Estimates, from a fitted model

Columns: ML-estimated transverse sound velocity [mm/μs]; ML-estimated energy of formation [eV per atom]; ML-estimated bulk modulus [gigapascals]
PbAuI₅O₁₅ | 1.59, -0.41, 33.8
H₀.₈Cs₀.₂O₀.₉₃₅ | 1.57, -0.80, 16.8
K₈Sb₂₈Cu₂.₂Zn₁₅.₈ | 1.92, -0.27, 37.9
Pr₃Al₅O₁₂ | 4.27, -3.61, 173
Gd₃Al₅S₁₂ | 3.03, -1.75, 72
Ga₂Ir₂W | 2.12, -0.32, 231
MnIrP | 2.68, -0.56, 186
InNi₂Sb₂ | 2.18, -0.27, 92
CrAgTe₂ | 1.58, -0.32, 45.6
CaGeSb₂Pt₂ | 1.99, -0.76, 105
Zr₂Pt | 1.75, -0.83, 144
K₂Li₄S₃ | 3.27, -1.49, 32.0
RbGaTe₂ | 1.44, -0.83, 17.7
molybdenum monocarbide (MoC) | 5.1, -0.19, 351
RbB3H12C2 | 2.01, -0.28, 12.8